Machine-learning estimates for real and hypothetical materials (not first-principles results).

Formula; Symmetry; Theory; Stiffness matrix element C33 [GPa]
AlGaSe2S; I41md; ML-r2SCAN+rVV10; 67
Ce1 O6 Pb1 Ra2; R3̄; ML-r²SCAN; 186
Co3 Cr7 Y3; Amm2; ML-r²SCAN; 136
Ni5 Pt4; I4/mmm; ML-r2SCAN+rVV10; 302
FeRh6Bi; P4/mmm; ML-r²SCAN; 281
SrCaCrWO6; I4/mmm; ML-r2SCAN+U; 257
Sc5Rh4Mn; P4/mmm; ML-r²SCAN; 188
Ti2Fe6SnHg2; P6/mmm; ML-r²SCAN; 202
Sr4Pt2Al3; C2/m; ML-r²SCAN; 65
Pt5 Y1 Zr4; P4/mmm; ML-r²SCAN; 217
Mg1 Nb2 O9 Ra3; P3̄m1; ML-r²SCAN; 266
Y7In4Co3Ni5Rh; Amm2; ML-r²SCAN; 132
Ir4 Si6 Ti17 Yb5; P4/mmm; ML-r²SCAN; 181
Co5 Ni1; Cmmm; ML-r²SCAN; 288
Fe1 K1 Ni2 O6 P2; P4/n; ML-r2SCAN+U; 102
Ag3 Al4 Mg2 Pd1; P4̄m2; ML-r²SCAN; 126